Machine-learning estimates, not calculations

Within ML-HSE06 hybrid DFT, interstitial vanadium complexed with Se on the O site in polar orthorhombic HfO2 (Pca21) (remark: shallow levels aren't counted) is found to have a (1+/0) charge transition level above the VBM of 4.21 eV.
A native O interstitial complexed with Ba on the Si site (O_{i}–Ba_{Si}) in alpha-quartz SiO2 was studied in ML-predicted HSE06 hybrid DFT, where its binding energy for EF = Ev + Eg/2 (isolated defects minus complex) equals 1.68 eV.
Interstitial Cu complexed with P on the Al site (Cu_{i}–P_{Al}) in sapphire (Al2O3) was studied in ML-predicted HSE06 hybrid DFT, where its binding energy for P_{Al}′′′ + Cu_{i}′ → (P_{Al}-Cu_{i})′′′′ (isolated defects minus complex) equals 2.75 eV.
W on the Ga site complexed with Hf on the Ga site (WGa–HfGa) in wurtzite GaN (P63mc) was studied in ML-predicted HSE06 hybrid DFT, where its binding energy for p-type limit, EF = Ev (isolated defects minus complex) equals -1.34 eV.
B on Zr's site next to P on O's site in monoclinic ZrO2 (P21/c) was studied in estimated HSE06 hybrid DFT, where its binding energy for Fermi level at the host's own trapped hole's level (isolated defects minus complex) equals 2.74 eV.
Co_{i} migration in 4H-SiC (P63mc) (q=+3) was studied in ML-estimated HSE06 hybrid DFT, where its migration barrier equals 3.12 eV.
Within ML-estimated HSE06 hybrid DFT, interstitial Cu complexed with Te on the O site (Cu_{i}–Te_{O}) in tetragonal rutile SnO2 is found to have a binding energy for neutral defects (isolated defects minus complex) of 0.52 eV.
Mn on In's site next to Sn on In's site in bixbyite In2O3 (Ia-3) was studied in ML-estimated HSE06 hybrid DFT, where its binding energy for Mn_{In}^• + Sn_{In}^• → (Mn_{In}-Sn_{In})^•• (isolated defects minus complex) equals -0.31 eV.
Within estimated HSE06 hybrid DFT, interstitial Cr complexed with N on the As site (Cr_{i}–N_{As}) in cubic GaAs is found to have a binding energy for N_{As}^× + Cr_{i}^× → (N_{As}-Cr_{i})^× (isolated defects minus complex) of 0.44 eV.
Within ML-r2SCAN meta-GGA, vacancy-assisted diffusion of substitutional Ru on C sites in diamond-cubic C (Fd-3m) (q=-2) is found to have a migration barrier of 7.51 eV.
Within ML-estimated HSE06 hybrid DFT, Ga on the Ge site complexed with Al on the Ge site (GaGe–AlGe) in zinc-blende SiGe (ordered alloy) (remark: shallow levels aren't counted) is found to have a (0/2−) charge transition level above the VBM of 0.15 eV.
Within surrogate HSE06 hybrid DFT, interstitial Cu complexed with interstitial Be (Cu_{i}–Be_{i}) in hexagonal BN is found to have a binding energy for Be_{i}^× + Cu_{i}^• → (Be_{i}-Cu_{i})^• (isolated defects minus complex) of 1.71 eV.
Interstitial Cu complexed with O at a substitutional site (Cu_{i}–O_{Si}) in diamond cubic Si (Fd-3m) was studied in ML-estimated HSE06 hybrid DFT (remark: shallow levels aren't counted), where its (0/1−) charge transition level below the CBM equals 0.22 eV.